To the reader: each result here is what a machine-learned model estimates the named functional would give, not a calculation or measurement. Some random noise has been added.

Turning to the Ir(001)/bismite-type Bi2O3(010) stack with an amount of O equivalent to 0.19 ML between the layers (remark: not checked against measurements), the ML-predicted r2SCAN relaxed work of adhesion amounts to about 0.8 J/m².
The ML-predicted r2SCAN+rVV10 prediction for the relaxed adhesion energy (work per area to split the interface, minimized over which surface keeps the impurity) of an interface holding an amount of Cl equivalent to 1 ML between Sn(100) and Ti-ended 211 MAX-type Ti2GaC(0001) (remark: this method has passed no lab check, and failed one on pairs that react) is 0.3 J/m2.
Next is a layer of AgMg(110) on a substrate of ilmenite-type ZnTiO3(0001) with F at 9.0 atoms per nm² sandwiched between them (remark: this method failed a lab check: a work of adhesion's change between two substrates), where ML-predicted r2SCAN+rVV10 puts the interfacial work of separation (both surfaces relaxed, impurity retained by the one that binds it more strongly) at 1.07 J/m2.
Note that the ML-predicted r2SCAN work of adhesion (energy per area to part the interface into relaxed surfaces, leaving the impurity where the energy is lower) for Mo(110) on pseudobrookite-type Ta3N5(110) with 1.8 atoms of F per square nanometre trapped beneath the film (remark: not checked against measurements) is about 1.9 J/m2.
Applied to the interface between Pt(001) and BiOCl(001) (matlockite structure) containing 11.9 atoms/nm² of B (remark: not checked against measurements), ML-predicted r2SCAN gives the work of adhesion (energy per area to part the interface into relaxed surfaces, leaving the impurity where the energy is lower) as about 0.1 J/m².
For a film of Ni(001) on LiTaO3(11-20) (lithium niobate structure) with C at a dose of 3.7e14 cm^-2 at the interface (remark: not checked against measurements), the work of adhesion (energy per area to part the interface into relaxed surfaces, leaving the impurity where the energy is lower) expected from ML-predicted r2SCAN is 1.1 J/m2.
Here the separation energy per unit area (after relaxation, impurity kept on the side that minimizes the energy) for a layer of Sn(100) on a substrate of MoO2(-101) (tugarinovite structure) with N impurities at 4.6e14 cm⁻² sandwiched between them (remark: this method has passed no lab check, and failed one on pairs that react) is given by ML-predicted r2SCAN+rVV10 as 0.4 J/m².
Applied to the Bi(0001)/Ta-ended aluminium diboride-type TaB2(0001) boundary decorated with 8.9e14 C atoms per square centimetre (remark: not checked against measurements), ML-predicted r2SCAN gives the interfacial work of separation as 0.6 J/m2.
ML-predicted r2SCAN+rVV10 predicts the work of separation after relaxation for B-ended aluminium diboride-type TaB2(0001) coated with Be(0001), with 6.9 H atoms per square nanometre at the boundary (remark: this method has passed no lab check, and failed one on pairs that react) to be 0.8 J/m2.
Evaluating the film-substrate work of separation (including relaxation, with the impurity remaining on the surface where it is more stable) for Pd(001) on corundum-type Al2O3(11-20) with Cl at a coverage of 0.44 ML trapped beneath the film (remark: not checked against measurements) with ML-predicted r2SCAN gives 0.2 J/m2.
For a layer of W(110) on a substrate of C-ended W2C(110) (ζ-Fe2N structure) with H at 4.4 atoms per nm² sandwiched between them (remark: this method has passed no lab check, and failed one on pairs that react), the ML-predicted r2SCAN+rVV10 relaxed separation work is 4.0 J/m².
According to ML-predicted r2SCAN, the interfacial work of separation (both surfaces relaxed, impurity retained by the one that binds it more strongly) for the W(110)/rock salt-type MgO(110) interface after the addition of 7.4 atoms of H per square nanometre (remark: not checked against measurements) equals about 0.92 J/m2.
For a system consisting of Au(001) in contact with Hf-ended orthorhombic perovskite-type SrHfO3(101) across an interface containing a sheet density of 6.0e14 O atoms per cm² (remark: this method failed a lab check: a work of adhesion's change between two substrates), the ML-predicted r2SCAN+rVV10 relaxed work of separation (impurity left on the energetically preferred surface) is 1.6 J/m².
With exchange and correlation described by ML-predicted r2SCAN+rVV10, the work of separation (relaxed, with the impurity staying on whichever surface gives the lower energy) for the Mg(0001)/MoB2(10-14) (rhombohedral MoB2 structure) junction incorporating an amount of Mn equivalent to 1/4 ML (remark: this method has passed no lab check, and failed one on pairs that react) is 2.9 J/m2.
Going by ML-predicted r2SCAN+rVV10, the relaxed interfacial work of separation for the Al(111)/TiSi2(010) (C49 structure) boundary decorated with C impurities at 1.2e15 cm⁻² (remark: this method has passed no lab check, and failed one on pairs that react) should be about 1.52 J/m².
For Mo(110) on ZrN(110) (rock salt structure) with an amount of Cl equivalent to 0.92 ML where the two meet (remark: not checked against measurements), we find the ML-predicted r2SCAN relaxed work of separation (cost per unit area of detaching the film, with the impurity on the more favourable face) to be 1.92 J/m².
For a system consisting of Pd(111)/WC-ended ζ-Fe2N-type W2C(110) with C at 2/3 monolayer coverage between film and substrate (remark: this method has passed no lab check, and failed one on pairs that react), the ML-predicted r2SCAN+rVV10 relaxed separation work is 2.75 J/m².
The ML-predicted r2SCAN+rVV10 functional places the relaxed work of separation (impurity left on the energetically preferred surface) for the Sn(100)/rhombohedral trifluoride-type AlF3(11-20) interface with 4.8 atoms/nm² of N (remark: this method failed a lab check: a work of adhesion's change between two substrates) at 0.4 J/m².
